A fitted model's guesses for known or invented materials (not simulated directly).

1. BiCuOP [P4/nmm, No. 129], neutral O vacancy, O-rich: ML-DFT (r2SCAN) formation energy 3.64 eV
2. BaLa₃Mg₄ [I4/mcm, No. 140]: ML-DFT (r2SCAN) formation energy -0.06 eV per atom
3. BaNiGe [Pnma], (101) surface: ML-RPBE adsorption energy of CO by RPBE -1.52 eV
4. VCrGa₁₂Ru₁₀ [I4₁/amd, No. 141], (100) face: ML-DFT (r2SCAN) work function 4.66 eV
5. Ga₂Al [Pnma, No. 62], (001) face: ML-DFT (r2SCAN) surface energy 0.61 J/m²
6. amorphous Al53Si27Hf20 oxynitride with 17% N: ML-DFT (r2SCAN) (remark: a learned potential made the glass) static dielectric constant 9.8
7. RuGa [P2₁3, No. 198], interstitial Ru (Ruᵢ) diffusion, path: the easiest: ML-r2SCAN on a learned potential's paths migration barrier 0.48 eV
8. CuBS2 [I-42d], Ga on S's site: ML-hybrid DFT (HSE06) (remark: further charges may be stable) transition level above valence band (+1/0) 0.88 eV
9. La(BrO3)3 [Cc]: ML-DFT (r2SCAN) static dielectric constant 8.5
10. bilayer TaBr: ML-r2SCAN+rVV10 (remark: this method failed a lab check) work of separation 0.308 J/m²
11. K3BaRu4O12 [C2/m]: ML-DFT (r2SCAN) estimated band gap 0.18 eV
12. HfGe7O16 [Immm]: ML-hybrid DFT (HSE06) electronic permittivity 3.92
13. P4̄3m Cu₃NbSe₄(110)/Fm3̄m MgSe(100) interface: ML-r2SCAN+rVV10 with HSE06 band edges valence offset (film less substrate) 0.44 eV
14. P2₁/m Ta₂Se₃(101̄)/C2/m AlNbO₄(001) interface: ML-r2SCAN+rVV10 (remark: this method failed a lab check) work of separation 0.33 J/m²
15. CaAgScS₃ [P2₁/m, No. 11], Cd dopant on an Ag site: ML-hybrid DFT (HSE06) (remark: further charges may be stable) transition level above valence band (+1/0) 1.49 eV
16. GaBN₂ [I4̄2d, No. 122]: ML-r2SCAN+rVV10 hole mass 0.83 m_e